Machine-learning estimates, not calculations

According to surrogate r²SCAN+rVV10, YP(100) [Fm-3m] on a KBr(100) [Fm-3m] substrate (remark: this method failed a lab check: work of separation) has a work of separation of 0.27 J/m^2.
At the surrogate r²SCAN+rVV10 level, PtGe(001) [Pnma] on a Zr(0001) [P6₃/mmc] substrate shows a work of separation of 3.77 J/m^2.
At the surrogate r²SCAN+rVV10 level, ScAs(100) [Fm-3m] on a HfMo₂(110) [Fd-3m] substrate shows a work of separation of 2.62 J/m^2.
At the surrogate r²SCAN+rVV10 level, P63/m Nb3Se4(10-10) on P-4m2 InGaP2(100) [zincblende (110)] (remark: this method failed a lab check: work of separation) shows a work of separation of 1.07 J/m^2.
According to surrogate r²SCAN+rVV10, V(111) [Im-3m] on a TaTe₂(20-1) [C2/m] substrate has a work of separation of 1.89 J/m^2.
At the surrogate r²SCAN+rVV10 level, P63/mmc NbSe2(0001) on I4/mmm Ca2ZnN2(001) (remark: this method failed a lab check: work of separation) shows a work of separation of 0.85 J/m^2.
According to surrogate r²SCAN+rVV10, LaZn₅(11-21) [P6/mmm] on a ThGe(100) [Fm-3m] substrate has a work of separation of 1.85 J/m^2.
At the surrogate r²SCAN+rVV10 level, LaAlO₃(01-12) [R-3c] on a ZnGeN₂(010) [Pna2₁] substrate shows a work of separation of 2.1 J/m^2.
According to surrogate r²SCAN+rVV10, YSi₂(001) [I4₁/amd] on a La₂O₂Se(01-11) [P-3m1] substrate (remark: this method failed a lab check: work of separation) has a work of separation of 0.9 J/m^2.
At the surrogate r²SCAN+rVV10 level, Co(10-11) [P6₃/mmc] on an AlSb(110) [F-43m] substrate (remark: this method failed a lab check: work of separation) shows a work of separation of 2.16 J/m^2.
According to surrogate r²SCAN+rVV10, P4/mmm FePd(001) on Pm-3n Nb3Pt(100) has a work of separation of 4.88 J/m^2.
At the surrogate r²SCAN+rVV10 level, CuSe₂(101) [Pnnm] on a Ca₄Al₆O₁₃(100) [I-43m] substrate (remark: this method failed a lab check: work of separation) shows a work of separation of 0.55 J/m^2.
According to surrogate r²SCAN+rVV10, Ta₂B(001) [I4/mcm] on a ThO₂(110) [Fm-3m] substrate (remark: this method failed a lab check: work of separation) has a work of separation of 1.4 J/m^2.
At the surrogate r²SCAN+rVV10 level, LuS(100) [Fm-3m] on a TiAl₃(001) [I4/mmm] substrate shows a work of separation of 2.66 J/m^2.
According to surrogate r²SCAN+rVV10, In(101) on BeAl2O4(101) (olivine structure) (remark: this method failed a lab check: a work of adhesion's change between two substrates) has a work of separation of 0.71 J/m^2.
At the surrogate r²SCAN+rVV10 level, Ca(100) [Fm-3m] on a FeNi₃(100) [Pm-3m] substrate shows a work of separation of 2.48 J/m^2.
At the surrogate r²SCAN+rVV10 level, Nb₂AlC(0001) [P6₃/mmc] on a RbYS₂(0001) [R-3m] substrate (remark: this method failed a lab check: work of separation) shows a work of separation of 0.37 J/m^2.
According to surrogate r²SCAN+rVV10, ZnAl₂O₄(110) [Fd-3m] on a Sr₂Nb₂O₇(010) [Cmc2₁] substrate has a work of separation of 1.19 J/m^2.
At the surrogate r²SCAN+rVV10 level, FeP₂(010) [Pnnm] on a Na₂Te(110) [Fm-3m] substrate shows a work of separation of 0.54 J/m^2.
According to surrogate r²SCAN+rVV10, GaAs(110) [F-43m] on a Cu₃VSe₄(110) [P-43m] substrate has a work of separation of 0.81 J/m^2.
According to surrogate r²SCAN+rVV10, Ba₂CaWO₆(110) [I4/m] on a Na₃P(0001) [P6₃/mmc] substrate has a work of separation of 1.02 J/m^2.
According to surrogate r²SCAN+rVV10, Co₂AlSi₂(01-11) [P-3m1] on a TaAs(103) [I4₁md] substrate has a work of separation of 1.86 J/m^2.
At the surrogate r²SCAN+rVV10 level, TiRu(100) [Pm-3m] on a ZrCl₂(0001) [R3m] substrate (remark: this method failed a lab check: work of separation) shows a work of separation of 0.65 J/m^2.
According to surrogate r²SCAN+rVV10, Fm-3m VH2(110) on Pm-3m VIr3(100) has a work of separation of 4.32 J/m^2.
According to surrogate r²SCAN+rVV10, Nb₃Se₄(11-20) [P6₃/m] on a HfH₂(101) [I4/mmm] substrate has a work of separation of 1.02 J/m^2.
According to surrogate r²SCAN+rVV10, BaTiF₆(10-10) [R-3m] on a CaWO₄(001) [I4₁/a] substrate has a work of separation of 0.49 J/m^2.
At the surrogate r²SCAN+rVV10 level, TaSi₂(10-11) [P6₄22] on a LaH₂(111) [Fm-3m] substrate shows a work of separation of 2.15 J/m^2.
At the surrogate r²SCAN+rVV10 level, Fd-3m C(111) on R-3m TlSbTe2(0001) shows a work of separation of 1.06 J/m^2.
According to surrogate r²SCAN+rVV10, Ni₃Sn₄(100) [C2/m] on a MgI₂(0001) [P-3m1] substrate (remark: this method failed a lab check: work of separation) has a work of separation of 0.47 J/m^2.
According to surrogate r²SCAN+rVV10, SiC₂N₄(110) [Pn-3m] on a LiC(101) [Immm] substrate has a work of separation of 0.3 J/m^2.
At the surrogate r²SCAN+rVV10 level, I4/mcm W5Si3(110) on I4/mcm Mo5Ge3(110) shows a work of separation of 5.14 J/m^2.
At the surrogate r²SCAN+rVV10 level, TaN(11-20) [P-6m2] on a CdUO₄(010) [Cmmm] substrate (remark: this method failed a lab check: work of separation) shows a work of separation of 2.2 J/m^2.